Machine-learning estimates, not calculations

monoclinic HfO₂ (P2₁/c, monoclinic), In-K pair (In_Hf–Kᵢ) by estimated HSE06 (remark: shallow levels aren't counted) => ε(0/−2) − Ev 5.55 eV
wurtzite GaN, Zr-Fe pair (Zr_Ga–Feᵢ) by ML-HSE06 (remark: shallow levels aren't counted) => ε(+2/+1) − Ev 2.03 eV
α-Al2O3 (R-3c), vacancy of O next to interstitial vanadium (V, which isn't a vacancy) by surrogate HSE06 (remark: shallow levels aren't counted) => ε(+2/+1) − Ev 4.44 eV